{"formula": "IrFe4 (110) surface", "sg": "I4/mmm, No. 139", "xc": "ML-r2SCAN", "adsorption energy of COOH by r2SCAN [eV]": -1.65}
{"formula": "BeTe (001)/MgIr2 interface", "xc": "ML-r²SCAN with HSE06 band edges", "remark": "this method failed a lab check", "electron barrier [eV]": 1.78}
{"formula": "AlxGa1−xAs (x = 0.125)/AlP heterojunction on a (110) Ge substrate", "xc": "ML-HSE06 + SOC", "remark": "this method failed a lab check", "electron barrier from the first layer into the second [eV]": -0.29}
{"formula": "fcc Rh", "case": "dilute V dopant", "xc": "ML-r2SCAN", "heat of solution from its element [eV]": -1.73}
{"formula": "P63/mmc MoTe2 (0001) on I41/amd BaCu2O2 (001)", "xc": "ML-r²SCAN+rVV10", "remark": "this method failed a lab check", "work of separation [J/m²]": 0.58}
{"formula": "PtSe2", "sg": "P-3m1", "case": "Pt and Se on each other's sites, charge: 0", "xc": "ML-r²SCAN+rVV10", "energy to exchange two nearby atoms [eV]": 2.75}
{"formula": "CaAc2Se4", "sg": "I-42d", "xc": "ML-HSE06", "estimated band gap [eV]": 2.92}
{"formula": "In2ZnS4 (311) surface", "sg": "Fd-3m, No. 227", "xc": "ML-r²SCAN+rVV10", "surface energy [J/m2]": 0.70}
{"formula": "a-As8Te8Se40S44", "xc": "ML-r²SCAN+D3", "remark": "a learned potential made the glass", "formation energy [eV/atom]": 0.07}
{"formula": "monolayer MoSi2N4 on TiTe2", "xc": "ML-r²SCAN+rVV10 with HSE06 band edges", "remark": "this method failed a lab check", "electron barrier [eV]": 1.36}
{"formula": "GaInLi2S4", "sg": "I-4, No. 82", "xc": "ML-GW (G0W0@r²SCAN)", "estimated band gap [eV]": 4.36}
{"formula": "Ga9Mn2", "sg": "P21/c, No. 14", "xc": "ML-r2SCAN", "shear modulus [GPa]": 41.8}